Q: What does ML-r2SCAN+rVV10 give for Mg34HgZnSe36 in P-3m1?
A: The shear modulus is 44.5 GPa.

Task: estimate the ML-r2SCAN+D4 result for N22F14 in P21/c.
Answer: shear modulus 5.0 GPa